formula  symmetry  method  energy difference between the first and second conduction bands [eV]
Cs₂ThCl₈  C2/m  ML-r2SCAN+rVV10  1.2